formula	space group	theory	result
IrRuLa$_4$	C2/c, No. 15	ML-r2SCAN	K$_0$ 41.5 GPa
YDyGe$_2$O$_7$	P1, No. 1	ML-r²SCAN, without spin-orbit coupling	conduction-band effective mass 0.47 m0